Estimated by a model fitted to DFT

Compound  Theory  Remark  Result
anti-ThCr2Si2-type Gd2BiO2(001)/cubic RuAl(100) junction  surrogate r2SCAN+rVV10  -  work of separation per unit area 3.6 J m-2
La(001)–IrSi(011) interface  surrogate r2SCAN+rVV10  this method has passed no lab check, and failed one on pairs that react  interface separation energy 3.4 J m-2
trigonal Ag2F(10-10)/face-centered cubic Ag(111) junction  surrogate r2SCAN+rVV10  -  work of separation per unit area 1.5 J m-2
orthorhombic Nb3B4(001)/hexagonal BaNiO3(10-10) junction  surrogate r2SCAN+rVV10  this method failed a lab check: work of separation  work of separation per unit area 3 J m-2
tetragonal Sr2TiO4(001)/cubic PbTiO3(110) junction  surrogate r2SCAN+rVV10  -  work of separation per unit area 1 J m-2
rhombohedral B6As(01-12)/hexagonal Ba4Ta2O9(0001) junction  surrogate r2SCAN+rVV10  -  work of separation per unit area 0.5 J m-2
hexagonal TiB2(10-11)/B2 HoRh(110) junction  surrogate r2SCAN+rVV10  -  work of separation per unit area 3.3 J m-2
α-W(100)/tetragonal CoGa3(001) junction  surrogate r2SCAN+rVV10  -  work of separation per unit area 4.6 J m-2
β-Ta2N(10-10)/rhombohedral GeTe(11-20) junction  surrogate r2SCAN+rVV10  this method failed a lab check: work of separation  work of separation per unit area 2.4 J m-2
trigonal Ta2C(01-11)/tetragonal NbPd3(101) junction  surrogate r2SCAN+rVV10  -  work of separation per unit area 4 J m-2
Ir(001)–B-terminated HfB2(0001) interface  surrogate r2SCAN+rVV10  this method has passed no lab check, and failed one on pairs that react  interface separation energy 5.4 J m-2
rhombohedral NaNO3(10-11)/rock-salt KF(100) junction  surrogate r2SCAN+rVV10  -  work of separation per unit area 0.3 J m-2
fluorite-type PtIn2(111)/trigonal Ni2In3(0001) junction  surrogate r2SCAN+rVV10  -  work of separation per unit area 2.5 J m-2
R-3m TlBiTe2(01-12) on C2/m MgMoO4(110)  surrogate r2SCAN+rVV10  -  work of separation per unit area 0.2 J m-2
face-centered cubic Ni(100)/monoclinic Nb6C5(021) junction  surrogate r2SCAN+rVV10  -  work of separation per unit area 3.2 J m-2
Fm-3m ThGe(100) on P4/mmm Ba2Nb5O9(001)  surrogate r2SCAN+rVV10  -  work of separation per unit area 2 J m-2
K(110) on Nb-ended NbB2(0001) (aluminium diboride structure)  surrogate r2SCAN+rVV10  this method has passed no lab check, and failed one on pairs that react  interface separation energy 0.8 J m-2
tetragonal NbPd3(112)/cubic Laves phase YPt2(111) junction  surrogate r2SCAN+rVV10  -  work of separation per unit area 3.8 J m-2
Pt(001)–Ti-terminated Ti3AlC2(0001) interface  surrogate r2SCAN+rVV10  this method has passed no lab check, and failed one on pairs that react  interface separation energy 6.7 J m-2
α-Pt2Si(101)/tetragonal Ba2HfS4(110) junction  surrogate r2SCAN+rVV10  this method failed a lab check: work of separation  work of separation per unit area 1.1 J m-2
α-W(111)/rhombohedral TlBiTe2(0001) junction  surrogate r2SCAN+rVV10  this method failed a lab check: work of separation  work of separation per unit area 1.5 J m-2
Ru(0001)–Mo2N(100) interface  surrogate r2SCAN+rVV10  this method has passed no lab check, and failed one on pairs that react  interface separation energy 4.3 J m-2
P63/mmc AgAlO2(10-10) on Cmcm SnSe(111)  surrogate r2SCAN+rVV10  -  work of separation per unit area 0.5 J m-2
orthorhombic RbO(011)/thortveitite-type Lu2Si2O7(110) junction  surrogate r2SCAN+rVV10  -  work of separation per unit area 0.6 J m-2
Hf(0001)–Si2N2O(110) interface  surrogate r2SCAN+rVV10  this method failed its lab check  interface separation energy 2.8 J m-2
MoSi2-type TaNi2(112)/rock-salt LiF(100) junction  surrogate r2SCAN+rVV10  this method failed a lab check: work of separation  work of separation per unit area 0.9 J m-2
cubic CoGa(110)/cubic Rb2PtCl6(110) junction  surrogate r2SCAN+rVV10  this method failed a lab check: work of separation  work of separation per unit area 0.5 J m-2
P63/mmc Co(0001) on P-3m1 MgAl2C2(10-11)  surrogate r2SCAN+rVV10  this method failed a lab check: work of separation  work of separation per unit area 1.6 J m-2
hexagonal Ti(0001)/tetragonal YB4(110) junction  surrogate r2SCAN+rVV10  -  work of separation per unit area 4.5 J m-2
tetragonal Ta3B2(100)/cubic ZrN(100) junction  surrogate r2SCAN+rVV10  -  work of separation per unit area 3.9 J m-2
Co(0001)–Ta3N5(110) interface  surrogate r2SCAN+rVV10  this method failed its lab check  interface separation energy 2.2 J m-2
I-42m Ag2BaGeS4(001) on P42/mnm SnO2(100)  surrogate r2SCAN+rVV10  -  work of separation per unit area 0.6 J m-2